Formula; Symmetry; Functional; Remark; κL,min [W/m·K]
Zr₂S₃Au; P4mm, No. 99; ML-r2SCAN meta-GGA; probably metallic, and in good metals electrons carry most of the heat; 0.689